formula  symmetry  functional  formation energy [eV/atom]
TeO<sub>2</sub>F<sub>2</sub>  Immm, No. 71  ML-r2SCAN+D4  -1.4
Ba<sub>2</sub>CrNbO<sub>6</sub>  I4/m, No. 87  ML-r2SCAN+U  -3.1
Sr<sub>3</sub>In<sub>4</sub>Cd<sub>7</sub>  Immm, No. 71  ML-r2SCAN  -0.4
MnAu<sub>2</sub>F<sub>8</sub>  P-1, No. 2  ML-r2SCAN+U  -1.7